In place of calculations or measurements, all entries below give a machine-learned model's estimate of what the named method would yield. Some random noise has been added.

ML-predicted HSE Eb for neutral defects (energy released on pairing) for the Li_Ge-Crᵢ complex in diamond-cubic Ge (Fd3̄m): 2.51 eV.
Note on Fe on Ge's site next to Se on Ge's site in diamond-cubic Ge (Fd-3m): pair binding energy (neutral defects, > 0 is attractive) with ML-predicted HSE is 1.63 eV.
When the complex formed when the zinc interstitial joins a single In3V defect in diamond cubic Si (Fd-3m) is treated with ML-predicted HSE, the interstitial trapping energy (energy before capture minus energy after, neutral charge states throughout) is 1.9 eV.
For the Ag_Si–Sr_Si pair in zinc-blende SiGe (#216, chemically ordered alloy), we find the ML-predicted HSE binding energy (positive if they attract) (between neutral defects) to be 0.8 eV.
With ML-predicted HSE, the incremental binding energy (separate cluster and interstitial minus the combined complex, all neutral) for a complex of one vacancy and two N on adjoining lattice sites in diamond cubic elemental silicon (Fd-3m, no. 227) after capturing an extra zirconium atom between lattice sites is 3.4 eV.
With exchange and correlation described by ML-predicted HSE, the pairing energy (neutral defects, > 0 is attractive) for an indium substitutional complexed with a ruthenium substitutional in diamond cubic elemental silicon (Fd-3m) is about 0.19 eV.
For the incremental interstitial binding energy for the defect in diamond-cubic Ge (Fd-3m) made by adding the chromium interstitial to a cluster of four Se substituted next to a vacancy (remark: all defects neutral), the ML-predicted HSE value is 1.7 eV.
The entry for an interstitial iron atom trapped by a vacancy with one Bi on neighbouring lattice sites in diamond cubic Si (Fd-3m) records the ML-predicted HSE trapping energy (energy released when the neutral cluster binds one more neutral interstitial) as 2.77 eV.
With ML-predicted HSE, the Eb (neutral defects, > 0 is attractive) for the hafnium-zirconium pair (Hf_Ge–Zr_i) in zinc blende Si0.5Ge0.5 (compositionally ordered alloy) is about 1.1 eV.
ML-predicted HSE predicts the Eb (neutral defects, isolated defects minus complex) for interstitial Zn next to interstitial Zr in zinc-blende SiGe (F-43m, an ordered alloy) to be 0.9 eV.
Entry for a vacancy of Ge next to Hf on Si's site in zinc-blende SiGe (F-43m, an ordered alloy): ML-predicted HSE binding energy (positive if they attract) (between neutral defects) = 2.79 eV.
